Properties predicted by machine learning for real and hypothetical materials:

With ML-r²SCAN+rVV10 with HSE06 band edges, we obtain for Fm-3m CaF2(110) on Pnma GeS(001) a valence band offset ΔEv (positive if lower in the substrate) of -4.29 eV. Calculations on Nb3Al2Tl3Sn4O20 [C2, no. 5] with ML-HSE06 yield an estimated E_gap of 3.10 eV. With ML-HSE06, we obtain for a La4N2Se3(0 1 0) slab [Pnnm, no. 58] (from the bulk band edges) an IP of 5.12 eV. Calculations on the Ba0.5Pb0.5Ti0.5Ge0.5O3–Sr0.5Ca0.5Hf0.25Sn0.75O3 heterointerface, coherently strained to (001)-oriented LaAl0.75In0.25O3 with an ML model of a dielectric-dependent hybrid + SOC (remark: this method failed a lab check) yield a conduction band offset ΔEc (positive if lower in the first layer) of 0.80 eV. Calculations on C16H12CaN2O4 [P-1, no. 2] with ML-r²SCAN+rVV10 (remark: without LO-TO splitting) yield a maximum zone-center phonon frequency (no LO-TO splitting) of 3411 cm⁻¹. Calculations on Sr2Ca2SnGeS8 [Cc] (temperature: 300) with ML-r²SCAN+rVV10 yield an isotopically pure average lattice thermal conductivity at room temperature (r2SCAN, BTE) of 0.67 W/m·K. Calculations on Sc7Ti3Cr8Pd21C8 [P-6m2, no. 187] with ML-r2SCAN yield a shear elastic modulus of 73 GPa. With ML-r2SCAN, we obtain for Ca3ZnGa2 [Cmmm] a shear elastic modulus of 26.3 GPa.